Surrogate-model predictions

Compound; Symmetry; System; Theory; Remark; Donor level (+/0) above E_v [eV]
monoclinic hafnium oxide; P2_1/c; F–Nb defect pair (F_i–Nb_Hf); estimated HSE; shallow levels aren't counted; 0.9